Learned estimates of DFT results:

Within ML-r²SCAN, BaCa3Cl10H2 in #2 is found to have a bulk modulus B of 19 GPa.